Estimated by a model fitted to DFT

ferroelectric orthorhombic HfO2, complex of a C_O substitution and Li at a Hf site
functional: surrogate HSE06
complex binding energy for total charge +3: 4.96 eV

4H-SiC, interstitial S in the +1 charge state
functional: ML-r2SCAN
migration barrier: 1.92 eV

monoclinic ZrO2 [P21/c], 1NN complex of substitutional Ti on the Zr site with Ba on the Zr sublattice
functional: ML-predicted HSE06
remark: shallow levels aren't counted
energy of the 0/-2 transition above the valence band top: 1.75 eV

HfZrO4 [Pc], 1NN complex of an extra Li atom between lattice sites with one H atom in an interstitial position, an ordered alloy
functional: ML-HSE06
binding energy (positive if they attract) (between neutral defects): 2.93 eV

wurtzite GaN, F replacing a N atom beside Cl at a N site
functional: estimated HSE06
pair binding energy (Cl_N(0) + F_N(0) → Cl_N–F_N(0)): 0.82 eV

Si2N2O [Cmc21], C in place of one O atom paired with a Co interstitial
functional: ML-predicted HSE06
pair binding energy at total charge +2: 1.2 eV

zircon, ZrSiO4, nearest-neighbor pair of an O atom at an interstitial site and a Zr vacancy
functional: ML-estimated HSE06
complex binding energy for total charge -4: 0.88 eV

wurtzite AlN, nearest-neighbor pair of Si substituting for N and Fe on the Al site
functional: estimated HSE06
binding energy when E_F lies at mid-gap: 1.07 eV

silicon, Se-on-Si substitution paired with an interstitial Mn atom at nearest-neighbour distance
functional: estimated HSE06
fixed-charge binding energy for Se_Si(+1) + Mn_i(+1) → Se_Si–Mn_i(+2): 0.42 eV

zinc-blende ZnTe, Be interstitial [+2]
functional: ML-estimated r2SCAN
migration energy: 0.51 eV

A-type La2O3, substitutional Ta impurity at the La site paired with interstitial vanadium
functional: ML-estimated HSE06 hybrid DFT
association energy for (Ta(La)–vanadium(i)) (q = +3) from Ta(La) (q = +2) + vanadium(i) (q = +1) (positive if bound): 0.55 eV

Cu2O [Pn-3m], Mn migration by the interstitial mechanism, cuprite, charge +1
functional: ML-r2SCAN
rate-limiting migration barrier: 0.55 eV

2H-MoS2 [P63/mmc], Cl on S's site next to interstitial N
functional: estimated HSE06
remark: shallow levels aren't counted
thermodynamic charge transition level (+2/+1) from the valence band: 0.1 eV

bixbyite In2O3, complex of substitutional Ca on the In sublattice and a Co atom at an interstitial site
functional: estimated HSE06
remark: shallow levels aren't counted
+1/0 level, VBM-referenced: 2.42 eV

beta-Si3N4, vacancy of N next to a vacancy of Si
functional: estimated HSE06
remark: shallow levels aren't counted
position of the -3/-5 level above the VBM: 5.75 eV

zinc-blende InP [F-43m], Ga_In-I_P complex
functional: ML-predicted HSE06
remark: shallow levels aren't counted
+2/0 level below the conduction band minimum: 0.21 eV

C [Fd-3m], substitutional germanium on the carbon sublattice next to strontium replacing a carbon atom
functional: ML-HSE06
pair binding energy (Ge_C(0) + Sr_C(0) → Ge_C–Sr_C(0)): 2.11 eV

cubic ZnS, complex of bromine replacing a sulfur atom and silicon on the zinc site
functional: ML-predicted HSE06
binding energy evaluated at mid-gap: -0.71 eV

zinc-blende GaSb, single Ga interstitial and the Cu-on-Ga substitution side by side
functional: estimated HSE06
binding energy (positive if they attract) (Fermi level at the valence band's top): 1.42 eV

zinc-blende GaP, W on Ga's site next to Zn on Ga's site
functional: ML-predicted HSE06
remark: shallow levels aren't counted
+1/0 transition level relative to the CBM (downward): 1.35 eV

bulk hexagonal BN, complex of Be substituting for B and Cl replacing a N atom
functional: estimated HSE06
equilibrium binding energy at mid-gap: 3.29 eV

cubic Y2O3, complex of Te in place of one O atom and a Zr_Y substitution
functional: surrogate HSE06
remark: shallow levels aren't counted
E(+3/+1) − E_VBM: 1.38 eV

GaAs [F-43m], C migration by the vacancy mechanism, zinc-blende, on As's site, paired with a vacancy of As, charge 0
functional: ML-r2SCAN
migration enthalpy: 2.57 eV

θ-Al2O3 [C2/m], C_O-Ga_O complex
functional: estimated HSE06
remark: shallow levels aren't counted
E(+1/0) − E_VBM: 3.63 eV